Learned estimates of DFT results for materials that may not exist (not calculations):

1. Ge2SiCl6 [R-3]: ML-r2SCAN+rVV10 K0 14.4 GPa
2. SrCa3LuYHf8Cu3Se6 [I4/mmm]: ML-GGA-PBEsol K0 78 GPa
3. silicon arsenide [Fm-3m]: ML-r²SCAN K0 92 GPa
4. Ti5PtZn2 [I4/mmm]: ML-r²SCAN K0 136 GPa